According to ML-HSE, the (100) face of CaMn2GeN4 in P2_1/c, no. 14 (from the bulk band edges) has an ionization potential of 4.00 eV.